ML estimates (not first-principles results):

Formula  Symmetry  System  Theory  Remark  Result
Y3Pd4Sn4  Immm  -  ML-DFT (PBEsol)  -  shear modulus 39 GPa
Mn$_{6}$IrZn  P4/mmm  -  ML-DFT (r2SCAN)  -  shear modulus 66 GPa
BeAlCrSe$_{4}$(110) slab  Imma  -  ML-DFT (r2SCAN)  -  ionization energy 5.8 eV
In2GeS4  Pnma  Mn on Ge's site  ML-DD-RSH-CAM  further charges may be stable  transition level above valence band (0/-1) 1.4 eV
cubic KBr(100)/orthorhombic SnS(100)  -  -  ML-r²SCAN+rVV10 with HSE06 band edges  -  valence offset (film less substrate) -2.1 eV
TiO$_{2}$(110) slab  P4$_{2}$/mnm  -  ML-RPBE  -  adsorption energy of CO by RPBE -0.1 eV
hexagonal Na$_{3}$P(0001) deposited on monoclinic NbSb$_{2}$(20-1)  -  -  ML-r²SCAN+rVV10  this method failed a lab check  work of separation 0.7 J/m²
amorphous Sr$_{0.55}$Ta$_{0.34}$Si$_{0.11}$O$_{1.62}$  -  -  ML-hybrid DFT (HSE06)  a learned potential made the glass  estimated gap with tail states 5.0 eV